# Values estimated by a neural network (not first-principles results)

With ML-r2SCAN+rVV10, we obtain for ErSb(100) (Fm-3m) on a BaSnF6(11-20) (R-3) substrate (remark: this method failed a lab check) an ideal work of separation of 0.7 J/m^2.
Calculations on LaMg(100) (Pm-3m) on a SrIn2P2(0001) (P63/mmc) substrate with ML-r2SCAN+rVV10 (remark: this method failed a lab check) yield an ideal work of separation of 2.6 J/m^2.
With ML-r2SCAN+rVV10, we obtain for LuOF(0001) (R-3m) on a GeS(100) (Pnma) substrate (remark: this method failed a lab check) an ideal work of separation of 0.3 J/m^2.
With ML-r2SCAN+rVV10, we obtain for P42/mnm IrO2(110) on Pnma SrCO3(001) (remark: this method failed a lab check) an ideal work of separation of 1.0 J/m^2.
With ML-r2SCAN+rVV10, we obtain for V2C(010) (Pbcn) on a Ca4P2O(001) (I4/mmm) substrate (remark: this method failed a lab check) an ideal work of separation of 1.9 J/m^2.
Calculations on PtO2(010) (Pnnm) on a NaBr(100) (Fm-3m) substrate with ML-r2SCAN+rVV10 (remark: this method failed a lab check) yield an ideal work of separation of 0.8 J/m^2.
With ML-r2SCAN+rVV10, we obtain for TaMoN(001) (P4/nmm) on an InGaO3(10-12) (P63/mmc) substrate (remark: this method failed a lab check) an ideal work of separation of 2.2 J/m^2.
With ML-r2SCAN+rVV10, we obtain for R-3m KYS2(0001) on Fm-3m PbSe(111) (remark: this method failed a lab check) an ideal work of separation of 0.8 J/m^2.
Calculations on PbCl2(100) (Pnma) on a Ge2Sb2Te5(0001) (P-3m1) substrate with ML-r2SCAN+rVV10 (remark: this method failed a lab check) yield an ideal work of separation of 0.2 J/m^2.
Calculations on RbBr(110) (Fm-3m) on a MgGeP2(001) (I-42d) substrate with ML-r2SCAN+rVV10 (remark: this method failed a lab check) yield an ideal work of separation of 0.4 J/m^2.
Calculations on Er(0001) (P63/mmc) on a GaP(110) (F-43m) substrate with ML-r2SCAN+rVV10 (remark: this method failed a lab check) yield an ideal work of separation of 2.6 J/m^2.
Calculations on Au(110) (Fm-3m) on a ScN(100) (Fm-3m) substrate with ML-r2SCAN+rVV10 (remark: this method failed a lab check) yield an ideal work of separation of 1.5 J/m^2.
With ML-r2SCAN+rVV10, we obtain for F-43m AlSb(100) on P63/mmc Na3As(0001) (remark: this method failed a lab check) an ideal work of separation of 1.0 J/m^2.
With ML-r2SCAN+rVV10, we obtain for P42/mbc PdSe(110) on Cc Cu2SiS3(010), fit 2 (remark: this method failed a lab check) an ideal work of separation of 0.6 J/m^2.
Calculations on TlBr(110) (Pm-3m) on a SrGd2O4(001) (Pnma) substrate with ML-r2SCAN+rVV10 (remark: this method failed a lab check) yield an ideal work of separation of 0.7 J/m^2.
With ML-r2SCAN+rVV10, we obtain for P6222 NbGe2(10-10) on Pm-3m YbPd(111), fit 3 (remark: this method failed a lab check) an ideal work of separation of 3.0 J/m^2.
With ML-r2SCAN+rVV10, we obtain for Cu(100) (Fm-3m) on a SiO2(100) (I-42d) substrate (remark: this method failed a lab check) an ideal work of separation of 1.8 J/m^2.
With ML-r2SCAN+rVV10, we obtain for P-6m2 NbN(10-12) on Fm-3m MgO(100), fit 2 (remark: this method failed a lab check) an ideal work of separation of 1.6 J/m^2.
With ML-r2SCAN+rVV10, we obtain for LaPb3(100) (Pm-3m) on a Ti3B4(001) (Immm) substrate (remark: this method failed a lab check) an ideal work of separation of 2.2 J/m^2.
With ML-r2SCAN+rVV10, we obtain for Ag2BaSnSe4(001) (I222) on a CaCrO4(110) (I41/amd) substrate (remark: this method failed a lab check) an ideal work of separation of 0.5 J/m^2.
With ML-r2SCAN+rVV10, we obtain for Fd-3m Bi2Ir2O7(100) on Cmc21 SrBi2Ta2O9(100) (remark: this method failed a lab check) an ideal work of separation of 1.4 J/m^2.
Calculations on SrNb4O6(001) (P4/mmm) on a PdGa(100) (P213) substrate with ML-r2SCAN+rVV10 (remark: this method failed a lab check) yield an ideal work of separation of 1.3 J/m^2.
Calculations on CoGa(110) (Pm-3m) on a RhGe(100) (P213) substrate with ML-r2SCAN+rVV10 (remark: this method failed a lab check) yield an ideal work of separation of 2.7 J/m^2.
With ML-r2SCAN+rVV10, we obtain for PtO2(010) (Pnnm) on an Au(100) (Fm-3m) substrate (remark: this method failed a lab check) an ideal work of separation of 1.8 J/m^2.